These calculated values have been blurred a little, so none is exact.

The table lists the approximate r2SCAN with HSE06 band edges E_F − E_v at the interface for Cr on BP(001) (remark: this method failed a lab check: a barrier's change between two contacts on one III–V crystal; this method failed a lab check: a barrier's change between two nitrides or other such compounds on Si or Ge) as 0.87 eV.
For S on N's site next to Si on B's site in BN (F-43m), approximate hybrid DFT (HSE06) gives the binding energy for neutral pair from neutral constituents (isolated defects minus complex) as 0.68 eV.
Question: For antimony occupying the phosphorus site at the boundary between the In0.5Al0.5P layer and the underlying In0.5Ga0.5P(001) (1.55 x 10^14 cm^-2), what is the E(solute at interface) − E(solute in bulk In0.5Al0.5P) in approximate DFT (r2SCAN)? Answer: -0.2 eV.
At the approximate hybrid DFT (HSE06) level, the binding energy for (F_O–Nb_Ti)⁺¹ from F_O⁰ + Nb_Ti⁺¹ (isolated defects minus complex) for the F_O–Nb_Ti center in rutile titanium dioxide (remark: sensitive to the host's soft mode) is -0.2 eV.
For the (+1/0) CTL above the VBM of Au on Si's site next to interstitial O in diamond cubic Si (Fd-3m), approximate DFT (r2SCAN) yields about 0.2 eV.
Estimated conduction band offset E_c(Bi2Al4O9) − E_c(InSb) for the mullite-type Bi2Al4O9(100)/cubic InSb(110) interface (approximate r2SCAN+rVV10 with HSE06 band edges): 2.8 eV.
Approximate hybrid DFT (HSE06) predicts the (+3/+2) CTL above the VBM for the N_O–N_O center in rhombohedral lanthanum aluminate to be 1.88 eV.
For the E(solute at interface) − E(solute in bulk In0.5Ga0.5P) for interfacial O occupying As or P lattice sites in the In0.5Ga0.5P/GaAs(001) heterostructure (0.78 x 10^14 cm^-2), the approximate DFT (r2SCAN) value is -0.05 eV.
For the binding energy for neutral pair from neutral constituents (isolated defects minus complex) of the Si_Ge–Si_Ge center in Ge (germanium), approximate hybrid DFT (HSE06) yields 0.1 eV.
For a system consisting of the β-Ga1.5Al0.5O3/β-AlGa0.75In0.25O3 heterojunction on β-Ga2O3(001) (remark: this method failed a lab check: barrier for holes), the approximate dielectric-dependent hybrid+SOC valence band offset E_v(β-Al0.5Ga1.5O3) − E_v(β-AlIn0.25Ga0.75O3) is 0.1 eV.
For a bilayer with MoSi2N4 on top of MoSTe, we find the approximate r2SCAN+rVV10 with HSE06 band edges conduction band offset E_c(MoSi2N4) − E_c(MoSTe) to be 0.06 eV.
The approximate r2SCAN+rVV10 with HSE06 band edges result for the conduction band offset E_c(MoSe2) − E_c(SnS2) of a bilayer with MoSe2 on top of SnS2 is 1.15 eV.
Based on approximate r2SCAN+rVV10, the W_ad (unrelaxed) for ML HfSe2 contacted by Ag(110) is estimated at about 0.6 J m⁻².
At the approximate hybrid DFT (HSE06) level, the E_mig within the (1 0 0) plane for interstitial Li (Li_i) diffusion in ZrO2 (zirconia) (P2_1/c, No. 14, monoclinic, q=+1) is 1.3 eV.
For W migration by the vacancy mechanism in Ti (P63/mmc, hcp, on Ti's site, paired with a vacancy of Ti), the energy of vacancy formation expected from approximate DFT (r2SCAN) is about 2.6 eV.
